Machine-learning estimates, not calculations

formula, functional, remark, interface separation energy [J/m2]
Pnnm CuSe2(010) on Pca21 ZrO2(210), ML-r2SCAN+rVV10, this method failed a lab check: work of separation, 0.66
P63/mmc Ru(0001) on I-42m Cu2CdGeTe4(110), ML-r2SCAN+rVV10, this method failed a lab check: work of separation, 2.38